Estimated by a model fitted to DFT

ML-predicted r2SCAN+rVV10 predicts that the cubic FeCo(110)/cubic Co2FeAl(111) interface has an interfacial work of separation of 4.6 J/m². ML-predicted r2SCAN+rVV10 predicts that the rhombohedral Zr3O(0001)/orthorhombic SrSn(010) interface has an interfacial work of separation of 1.4 J/m². ML-predicted r2SCAN+rVV10 gives the rhombohedral MoB2(10-14)/hexagonal Ti2GaC(0001) interface an interfacial work of separation of 4.9 J/m². ML-predicted r2SCAN+rVV10 predicts that the cubic TbHg(110)/tetragonal AgInSe2(101) interface (remark: this method failed a lab check: work of separation) has an interfacial work of separation of 1.8 J/m². ML-predicted r2SCAN+rVV10 gives Pnma IrGe(001) on P63/mmc Ti3Al(20-21) an interfacial work of separation of 3.9 J/m². ML-predicted r2SCAN+rVV10 predicts that Pm-3m K3OI(110) on F-43m CuCl(110) has an interfacial work of separation of 0.4 J/m². ML-predicted r2SCAN+rVV10 predicts that Sc(0001)/YAlO3(100) (remark: this method failed a lab check: a work of adhesion's change between two substrates) has an interfacial work of separation of 2.3 J/m². ML-predicted r2SCAN+rVV10 gives the hexagonal LiPd(10-11)/tetragonal Mo5Si3(100) interface an interfacial work of separation of 2.9 J/m². ML-predicted r2SCAN+rVV10 gives the monoclinic ZrTe3(10-1)/hexagonal PtSn(10-10) interface an interfacial work of separation of 0.9 J/m². ML-predicted r2SCAN+rVV10 predicts that the rhombohedral HgIn(10-14)/SiC(100) (F-43m) interface (remark: this method failed a lab check: work of separation) has an interfacial work of separation of 2.9 J/m². ML-predicted r2SCAN+rVV10 gives P-31c Ti3O(0001) on R-3m B13C2(01-12) an interfacial work of separation of 6.5 J/m². ML-predicted r2SCAN+rVV10 predicts that the tetragonal MnGa(001)/hexagonal TiB2(10-12) interface has an interfacial work of separation of 4.6 J/m². ML-predicted r2SCAN+rVV10 predicts that the rhombohedral As(0001)/cubic SrCl2(110) interface (remark: this method failed a lab check: work of separation) has an interfacial work of separation of 0.3 J/m². ML-predicted r2SCAN+rVV10 gives P4/nmm TmOI(001) on F-43m AlP(100) an interfacial work of separation of 0.5 J/m². ML-predicted r2SCAN+rVV10 gives the hexagonal Hf5Si3(10-10)/orthorhombic OsAs2(010) interface (remark: this method failed a lab check: work of separation) an interfacial work of separation of 3.3 J/m². ML-predicted r2SCAN+rVV10 gives Fd-3m TiW(110) [bcc (110)] on I-42d AgInTe2(110) (remark: this method failed a lab check: work of separation) an interfacial work of separation of 2.3 J/m².